Calculated results with some random noise added

* GaP (F-43m), Br migration by the interstitial mechanism, zinc-blende, charge +1: approximate r²SCAN migration barrier (in all three dimensions) 0.88 eV
* tungsten sulfide WS₂ (P6₃/mmc, no. 194), Ru hopping between interstitial positions, bulk 2H, charge state 0, unpaired electrons: 2: approximate r²SCAN migration barrier (within the (0 0 1) plane) 0.35 eV
* aluminum oxide Al₂O₃ (C2/m, no. 12), Cr hopping between interstitial positions, θ-phase, charge state +3, unpaired electrons: 3: approximate r²SCAN (remark: r2SCAN's barrier changed by +0.47 eV from the smaller supercell to the larger, so it may not be converged in the cell's size; In r2SCAN a form with the displaced host atom further from the guest, or the host further rearranged, lies up to 0.2 eV below the lowest compact form) migration barrier (along [0 1 0]) 1.98 eV
* GeO2 (P3121), Mg migration by the interstitial mechanism, α-quartz, charge +2: approximate r²SCAN migration barrier (along [0 0 1]) 0.19 eV
* Sc2O3 (Ia-3), F migration by the vacancy mechanism, bixbyite, on O's site, paired with a vacancy of O, charge +1: approximate HSE06 (remark: At the highest saddle the closed shell isn't the lowest electronic state) migration barrier (in all three dimensions) 3.19 eV
* lanthanum oxide La₂O₃ (P3̄m1, no. 164), Zr hopping between interstitial positions, hexagonal, charge state +2, unpaired electrons: 2: approximate r²SCAN migration barrier (within the (0 0 1) plane) 1.83 eV
* beryllium oxide BeO (P6₃mc, no. 186), migration of the N_O–V_O pair, wurtzite, charge state +1: approximate r²SCAN migration barrier (within the (0 0 1) plane) 2.64 eV